Output of a DFT surrogate for materials that may not exist

Compound; Space group; Theory; Remark; Highest Γ-point phonon frequency [cm^-1]
Zr2P3WNO9; P-1; ML-DFT (r2SCAN); without LO-TO splitting; 1160
KNa2ScI6; R3; ML-r²SCAN+rVV10; without LO-TO splitting; 213
MnRhS4; P2_1/c; ML-DFT (r2SCAN); without LO-TO splitting; 430
K2B18PbN12O12; C2/m; ML-DFT (r2SCAN); without LO-TO splitting; 1590
Ca4GeSiB4O14; P1; ML-DFT (r2SCAN); without LO-TO splitting; 1291
Ca2MgO2F2; I4/mmm; ML-DFT (r2SCAN); without LO-TO splitting; 586
Na2MgSiO4; P2_1/c; ML-DFT (r2SCAN); without LO-TO splitting; 1006
AgVP2S6; P2/c; ML-r²SCAN+rVV10; without LO-TO splitting; 624
Li2PtSe2; Immm; ML-r²SCAN+rVV10; without LO-TO splitting; 337
LiSiB11N4O13; P21/c; ML-DFT (r2SCAN); without LO-TO splitting; 1661
TaNbO2I4; P1; ML-r²SCANh; without LO-TO splitting; 614
GaH7S2O8F6; P4_1; ML-r²SCAN+rVV10; without LO-TO splitting; 3194
Sr5LuGa9Cu5; P4/mbm; ML-DFT (r2SCAN); without LO-TO splitting; 227
CrIn9W3Se11; R-3m; ML-r²SCAN+rVV10; without LO-TO splitting; 265
RbZn3; I-4m2; ML-DFT (r2SCAN); without LO-TO splitting; 209
Al27AsP26; F-43m; ML-DFT (r2SCAN); without LO-TO splitting; 468
KEuP3O9; P-6c2; ML-r²SCANh; without LO-TO splitting; 1294
BeCd4Te5; P3m1; ML-r²SCAN+rVV10; without LO-TO splitting; 450
BAg2BiSe4; Ima2; ML-r²SCAN+rVV10; without LO-TO splitting; 685
SrAuZrTaO6; F-43m; ML-hybrid DFT (HSE06); without LO-TO splitting; 903
TmAgMo2O8; P2/c; ML-DFT (r2SCAN); without LO-TO splitting; 903
Mn(NO3)2; R3m; ML-r²SCAN+U; without LO-TO splitting; 1520
AgVO2F2; P21/m; ML-DFT (r2SCAN); without LO-TO splitting; 954
RbPrTe6Ru2S2; P-1; ML-r²SCAN+rVV10; without LO-TO splitting; 381
YNi2ScO7; Imma; ML-r²SCAN+U; without LO-TO splitting; 746
Na7TbPd3O8; Immm; ML-DFT (r2SCAN); without LO-TO splitting; 607
MgV2S6; C2/m; ML-r²SCAN+U; without LO-TO splitting; 445
ZnInAlS4; Imma; ML-r²SCAN+rVV10; without LO-TO splitting; 414
LiZn2BO4; Pmn2_1; ML-r²SCANh; without LO-TO splitting; 952
Ag2GaAlSe4; I-4; ML-DFT (r2SCAN); without LO-TO splitting; 349
SrCa3Y4Ag4Te3Se9; P2_1/m; ML-DFT (r2SCAN); without LO-TO splitting; 229
LaY2ScAl4O12; P-1; ML-DFT (r2SCAN); without LO-TO splitting; 766